Estimated by a model fitted to DFT

Within ML-HSE06, diffusion of interstitial antimony in orthorhombic YF$_3$ (1- charge state) is found to have a migration barrier of 0.56 eV.
The nitrogen vacancy complexed with selenium replacing nitrogen in wurtzite AlN was studied in ML-predicted HSE06, where its binding energy (positive if they attract) (Se_N(+1) + v_N(-1) → Se_N–v_N(0)) equals 1.52 eV.
As on O's site next to S on O's site in wurtzite ZnO in P63mc was studied in estimated HSE06 (remark: shallow levels aren't counted), where its transition level above valence band (+2/+1) equals 0.45 eV.
Diffusion of interstitial chromium in hexagonal BN (2+ charge state) was studied in estimated HSE06, where its migration barrier equals 0.45 eV.
Diffusion of interstitial sulfur in wurtzite GaN (2- charge state) was studied in ML-r2SCAN, where its migration barrier equals 1.27 eV.
Within ML-predicted HSE06, F on O's site next to Zn on Zr's site in HfZrO4 in Pc (an ordered alloy) is found to have a binding energy (positive if they attract) (F_O(+1) + Zn_Zr(-1) → F_O–Zn_Zr(0)) of 0.59 eV.
Within ML-estimated HSE06, a carbon interstitial defect complexed with fluorine replacing oxygen in HfO$_2$ in Pca2$_1$ (remark: shallow levels aren't counted) is found to have a transition level above valence band (-1/-3) of 5.38 eV.
Nb on Mo's site next to Ti on Mo's site in 2H-MoS2 in P63/mmc was studied in ML-HSE06 (remark: shallow levels aren't counted), where its transition level below conduction band (-2/-3) equals 0.3 eV.
Germanium replacing indium complexed with beryllium replacing indium in InGaZnO$_4$ in P2/m (long-range-ordered alloy) was studied in ML-HSE06 (remark: shallow levels aren't counted), where its transition level above valence band (+2/+1) equals 0.16 eV.
Within surrogate HSE06, fluorine replacing carbon complexed with boron replacing silicon in 4H-SiC is found to have a binding energy (positive if they attract) (B_Si(-1) + F_C(+3) → B_Si–F_C(+2)) of 3.14 eV.
A chromium interstitial defect complexed with a monovacancy in diamond cubic Si was studied in ML-predicted HSE06, where its binding energy (positive if they attract) (v_Si(-1) + Cr_i(+1) → v_Si–Cr_i(0)) equals 2.44 eV.
Within ML-HSE06, nitrogen replacing oxygen complexed with beryllium replacing aluminum in α-Al$_2$O$_3$ in R$\bar{3}$c (remark: shallow levels aren't counted) is found to have a transition level below conduction band (+4/+3) of 7.51 eV.
Titanium replacing hafnium complexed with sodium replacing hafnium in hafnon (HfSiO$_4$) was studied in ML-HSE06 (remark: shallow levels aren't counted), where its transition level above valence band (-3/-4) equals 4.97 eV.
Niobium replacing indium complexed with beryllium replacing indium in zinc-blende InP in F$\bar{4}$3m was studied in surrogate HSE06 (remark: shallow levels aren't counted), where its transition level above valence band (+1/0) equals 1.01 eV.
Within surrogate r2SCAN, diffusion of interstitial boron in rhombohedral LiTaO$_3$ (1- charge state) is found to have a migration barrier of 1.16 eV.
Within surrogate HSE06, Al on C's site next to interstitial F in C in Fd-3m (remark: shallow levels aren't counted) is found to have a transition level above valence band (-1/-2) of 3.2 eV.
Diffusion of interstitial vanadium in diamond-cubic Ge (neutral charge state) was studied in ML-estimated r2SCAN, where its migration barrier equals 0.85 eV.
Within estimated HSE06, a potassium interstitial defect complexed with barium replacing gallium in CuAu-type InGaAs$_2$ (long-range-ordered alloy) is found to have a binding energy (positive if they attract) (Ba_Ga(-1) + K_i(+1) → Ba_Ga–K_i(0)) of 0.44 eV.
Iodine replacing oxygen complexed with carbon replacing lanthanum in hexagonal La$_2$O$_3$ in P$\bar{3}$m1 was studied in ML-predicted HSE06, where its binding energy (positive if they attract) (C_La(+1) + I_O(+1) → C_La–I_O(+2)) equals 1.86 eV.
Within ML-predicted HSE06, a beryllium interstitial defect complexed with yttrium replacing calcium in cubic CaF$_2$ is found to have a binding energy (positive if they attract) (Y_Ca(+1) + Be_i(+2) → Y_Ca–Be_i(+3)) of -0.9 eV.
Within ML-estimated HSE06, Be on Sn's site next to Zr on Sn's site in α-SnO in P4/nmm is found to have a binding energy (positive if they attract) (Be_Sn(0) + Zr_Sn(0) → Be_Sn–Zr_Sn(0)) of 0.14 eV.
Migration of the C$_{N}$–V$_{N}$ pair in β-Si$_3$N$_4$ (2+ charge state) was studied in ML-estimated r2SCAN, where its migration barrier equals 4 eV.
A lithium interstitial defect complexed with a chromium interstitial defect in 2H-WS$_2$ in P6$_3$/mmc was studied in ML-estimated HSE06, where its binding energy (positive if they attract) (Cr_i(0) + Li_i(+1) → Cr_i–Li_i(+1)) equals 0.25 eV.
Within ML-HSE06, strontium replacing zinc complexed with iron replacing zinc in zinc-blende ZnSe in F$\bar{4}$3m is found to have a binding energy (positive if they attract) (Fe_Zn(0) + Sr_Zn(0) → Fe_Zn–Sr_Zn(0)) of 0.11 eV.